Wherever a method is named below, the value is a machine-learned estimate of what it would give, not a calculation or measurement. Some random noise has been added.

Q: What is the surrogate r2SCAN+rVV10 relaxed film-substrate work of separation for the interface between CuAu(101) and anti-CdI2-type Nb2C(01-11) containing B at a coverage of 1/4 ML (remark: this method has passed no lab check, and failed one on pairs that react)? A: about 3.66 J/m2.
Estimated interstitial-to-cluster binding energy for a cluster of three C substituted next to a vacancy in Ge after capturing the Hf interstitial (remark: all defects neutral) (surrogate HSE06): 6.5 eV.
Surrogate HSE06 | one Ru atom in place of a host Ge atom adjacent to the Bi_Ge substitutional defect in rutile GeO2 | pair stabilization energy (energy saved by combining two neutral defects into a neutral complex) | about 2.7 eV
With exchange and correlation described by surrogate HSE06, the defect binding energy (pair and separate parts all uncharged, positive means bound) for one Au atom in an interstitial position with an interstitial Au atom as its nearest neighbour in hexagonal La2O3 is 2.3 eV.
Surrogate r2SCAN | a layer of Fe(110) on a substrate of baddeleyite-type ZrO2(001) with an amount of Cl equivalent to 1/2 ML sandwiched between them (remark: not checked against measurements) | work of adhesion (energy per area to part the interface into relaxed surfaces, leaving the impurity where the energy is lower) | 0.1 J/m²
The surrogate HSE06 result for the neutral complex binding energy of substitutional P on the O site and a single Sr atom replacing Si side by side in orthorhombic Si2N2O is 1.7 eV.
For a single As atom replacing Ge placed at the Ni2Ge (Co2Si type)-on-Ge(001) interface (remark: an idealized interface), the surrogate r2SCAN segregation energy (dopant energy at the best interface site minus that inside the semiconductor) is -0.92 eV.
For a system consisting of an overlayer of Rh(111) on Ga2O3(010) (β-gallia structure) with B at a dose of 3.6e14 cm^-2 at the buried interface (remark: not checked against measurements), the surrogate r2SCAN relaxed work of adhesion is about 2.4 J/m².
We consider the Pd(111)-on-polar orthorhombic hafnia-type ZrO2(110) interface carrying N impurities at 8.1e14 cm⁻² (remark: not checked against measurements), for which the surrogate r2SCAN relaxed work of separation (impurity left on the energetically preferred surface) is about 0.4 J/m².
Question: For baddeleyite-type ZrO2(001) covered first with 8.7e14 Cl atoms per square centimetre and then with Co(0001) (remark: not checked against measurements), what is the relaxed work of separation in surrogate r2SCAN? Answer: 0.0 J/m2.
Density functional theory with surrogate HSE06 puts the defect-pair binding energy (all species neutral, positive for attraction) for an interstitial Cl atom immediately neighbouring vanadium occupying one Si site in SiC (P63mc) at 3.3 eV.
The surrogate r2SCAN+rVV10 value of the work of separation (relaxed, with the impurity staying on whichever surface gives the lower energy) for the Mo(110)/B-type pentoxide-type Nb2O5(111) junction incorporating an amount of O equivalent to 1/3 ML (remark: this method failed a lab check: a work of adhesion's change between two substrates) is 1.2 J/m2.
For Ti(0001) on VSi-ended V3Si(001) (A15 structure) with an amount of H equivalent to 0.93 ML between them (remark: this method has passed no lab check, and failed one on pairs that react), we find the surrogate r2SCAN+rVV10 interfacial work of separation (both surfaces relaxed, impurity retained by the one that binds it more strongly) to be 3.45 J/m2.
